Estimates, from a fitted model

ML-estimated band gap [electron-volts]:
As1 Ga1 Mg2 N4 3.80
Ti2Cu3S5F4 1.32
Bi₀.₄₆Sb₁.₅₄Se₂.₅₆O₀.₄₄ 0.81
Ca2 Fe12 Mg2 O22 1.94
Ag₂In₀.₂Ga₀.₈YSe₄ 1.63
Sb₀.₂₅Bi₀.₇₅SeI 1.35
Ag₀.₈₅₅₄Cu₀.₃₆₆₆Ga₅.₁₈₇Se₇.₅₉₁ 1.78
Eu1 Lu1 Na1 S3 2.26
Ba3GdNb3O12 (R-3) 4.09
Cs2VGa2AgS7 1.68
Ni₀.₁Zn₀.₉O 3.28
Nd₂Ni₀.₉Co₀.₁O₄ 3.16
Cs₂Zn₀.₈Hg₀.₂Ge₃S₈ 3.14
K2 O6 Te1 W1 3.78
CoP4 0.25
Ba1 Na1 Se3 Tl1 1.66
Hg3Bi2Se2I8 2.00
Lu0.7Er0.3VO4 3.65
Sn₂H₆C₂N₇ 3.48
Ag1 Eu1 P1 Se4 2.01
In0.41Al0.59P 2.33
Ni₀.₂₃Zn₀.₇₇O (Fm3̄m) 3.57
K2In2SiSe6 2.49
AgCr₀.₁₅Al₀.₈₅Se₂ 2.07